Cu4 Eu1 Zn2 (space group I4/mmm, #139)
functional: ML-r²SCAN
interband ε2 (0.75 eV): 63

ZrTa3Co2 (space group Fmm2)
functional: ML-r²SCAN
interband ε2 (0.75 eV): 74

Cu4 Hf1 In2 Ni4 Tb1 (space group P3m1, #156)
functional: ML-r²SCAN
interband ε2 (0.75 eV): 54

InPd3 (space group P-6m2)
functional: ML-r²SCAN
interband ε2 (0.75 eV): 38

Au6 Ba1 Ni3 (space group R3m, #160)
functional: ML-r²SCAN
interband ε2 (0.75 eV): 49

Fe2CuSn (space group P4/mmm)
functional: ML-r²SCAN
interband ε2 (0.75 eV): 38

Sc2Zn3Ga3 (space group Pmmm)
functional: ML-r²SCAN
interband ε2 (0.75 eV): 24

Ca2IrGa2 (space group C2/m)
functional: ML-r²SCAN
interband ε2 (0.75 eV): 37

Cu2 W3 (space group P4/mbm, #127)
functional: ML-r²SCAN
interband ε2 (0.75 eV): 47

Ba9Ir2 (space group Im-3)
functional: ML-r²SCAN+rVV10
interband ε2 (0.75 eV): 29

SrPdSi (space group P213)
functional: ML-r²SCAN
interband ε2 (0.75 eV): 29

Ca2 Hf1 N6 Ti1 Zr2 (space group R-3m, #166)
functional: ML-r²SCAN+rVV10
interband ε2 (0.75 eV): 4.9

Cu1 Fe1 Ir2 Mn3 Sr2 (space group Cm, #8)
functional: ML-r²SCAN
interband ε2 (0.75 eV): 31

Mo1 Rh6 Ta1 (space group P4/mmm, #123)
functional: ML-r²SCAN
interband ε2 (0.75 eV): 42

Ca6Au5Ge (space group Cmmm)
functional: ML-r²SCAN
interband ε2 (0.75 eV): 52

LuSi (space group Pnma)
functional: ML-r²SCAN
interband ε2 (0.75 eV): 22

Pt9 Sc1 Zr2 (space group P4/mmm, #123)
functional: ML-r²SCAN
interband ε2 (0.75 eV): 9

La2Ti4PdNi (space group Amm2)
functional: ML-r²SCAN
interband ε2 (0.75 eV): 56

Al1 Be1 Cu6 (space group Fm-3m, #225)
functional: ML-r²SCAN
interband ε2 (0.75 eV): 21

Ag2 Ca1 Pd8 (space group C2/m, #12)
functional: ML-r²SCAN
interband ε2 (0.75 eV): 53

HfMo7 (space group Pm)
functional: ML-r²SCAN
interband ε2 (0.75 eV): 45

Ca2Pd4Ga3Si (space group P-4m2)
functional: ML-r²SCAN
interband ε2 (0.75 eV): 63

Ca1 Hf8 Ni6 Sn2 Sr3 (space group P-31m, #162)
functional: ML-r²SCAN
interband ε2 (0.75 eV): 33

Ca2CuLa3 (space group Pmm2)
functional: ML-r²SCAN
interband ε2 (0.75 eV): 50